Estimates from a network trained on simulations (not first-principles results)

Zn0.8125Cd0.1875S0.1875Se0.8125/Sn0.125Ge0.875 heterojunction grown on InP(110)
functional: ML-HSE06 + spin-orbit coupling
remark: this method failed a lab check
hole barrier from the first layer into the second: -1.6 eV

Ag5Cd2O6 (space group P-31m)
functional: ML-r2SCAN
phonon-limited resistivity at 300 K: 77 μΩ cm

tetragonal CaWO4(001) grown on orthorhombic KNbO3(010)
functional: ML-r²SCAN+rVV10
remark: this method failed a lab check
work of separation: 1.1 J/m²

RbBO2 (space group Cc)
functional: ML-HSE06
predicted band gap: 5.7 eV

amorphous SiO2–HfO2 dielectric stack incorporating a layer of Ba–Te–O with cation fractions of 50% Ba and 50% Te
functional: ML-r2SCAN
remark: a learned potential made the glass; this method failed a lab check; the HfO2 is largely crystalline
threshold shift: -1.04 V

film of ZrZn on ZnO(000-1)
functional: ML-r²SCAN with HSE06 band edges
remark: this method failed a lab check
electron barrier: 0.0 eV

film of Pt2Ga3 on AlGaN2(0001)
functional: ML-r²SCAN with HSE06 band edges
remark: this method failed a lab check
electron barrier: 1.8 eV

monolayer MoTe2 on Fe(110)
functional: ML-r²SCAN+rVV10
unrelaxed work of separation: 1.4 J/m²

amorphous Si0.7Ge0.3O2 gate dielectric on 1L-WS2
functional: ML-r²SCAN with hybrid band edges
remark: a learned potential made the glass; this method failed a lab check
electron barrier: 1.9 eV

glassy As12Ge60Se15Te13
functional: ML-r²SCAN with HSE06's shift
remark: a learned potential made the glass; this method failed a lab check
predicted Tauc gap: 0.4 eV

CsKAgIn3Te6 (space group C2/c), temperature: 300
functional: ML-r2SCAN
mean lattice thermal conductivity with one isotope of each element at 300 K by the Boltzmann equation in r2SCAN: 0.26 W/(m K)

Al2Sr (space group Amm2), (031) surface plane
functional: ML-r2SCAN
work function: 3.1 eV

FeMn15C8 (space group Cm)
functional: ML-r2SCAN
bulk modulus: 143 GPa

Hf2LiGe2 (space group P4/mbm), (311) surface plane
functional: ML-r2SCAN
work function: 3.9 eV

ordered Ba0.25Sr0.75MgCoF7 (space group I4mm)
functional: ML-r²SCAN+U
bulk modulus: 71 GPa

glassy Si0.67Y0.33OxNy (N/(N+O) = 0.54)
functional: ML-r²SCAN+rVV10
remark: a learned potential made the glass
formation energy: -2.2 eV/atom

Pb(111) on Sr-ended SrZrO3(101) (orthorhombic perovskite structure)
functional: ML-r²SCAN+rVV10 with HSE06 band edges
electron barrier: 2.2 eV

La7Ni3P4 (space group C2/m), (112) surface plane
functional: ML-r2SCAN
work function: 2.8 eV

Ag3GeS4 (space group Pnma)
functional: ML-r2SCAN
bulk modulus: 51 GPa

MnLi31O8TeCl15 (space group Cm)
functional: ML-r2SCAN
formation energy: -2.0 eV per atom

C18H11IN2O (space group P-1)
functional: ML-r²SCAN+rVV10
hole mass: 6 m_e

W2SeS3 (space group Pm)
functional: ML-r²SCAN+rVV10
formation energy: -0.8 eV per atom

IrNiMn2 (space group I-4m2)
functional: ML-HSE06
predicted band gap: 0.0 eV

YTi3Te (space group P21/m), (001) surface plane
functional: ML-r2SCAN
adsorption energy of N by r2SCAN: -3.3 eV

SrSnO3/Ba0.5Pb0.5HfO3 heterojunction grown on Ba0.5Pb0.5SnO3(001)
functional: an ML model of a dielectric-dependent hybrid + spin-orbit coupling
remark: this method failed a lab check
hole barrier from the first layer into the second: -1.0 eV

TcFe5Al4 (space group P4/mmm)
functional: ML-r2SCAN
bulk modulus: 138 GPa

ordered Cs0.75Li0.25AgBr2 (space group R-3m)
functional: ML-r2SCAN
electron effective mass: 0.3 electron masses

SnRe5Ti6 (space group Immm)
functional: ML-r2SCAN
shear modulus: 83 GPa

SeF6 (space group P-3m1), (10-13) surface plane
functional: ML-r²SCAN+rVV10
ionization energy: 10.3 eV

Sr3H5Cl (space group Cmcm)
functional: ML-r2SCAN
electronic permittivity: 3.6

film of ScPt3 on CdZnTe2(001)
functional: ML-r2SCAN
interface energy: 0.8 J/m²

NdTi2B4Os4 (space group P42/n)
functional: ML-r2SCAN
formation energy: -0.6 eV per atom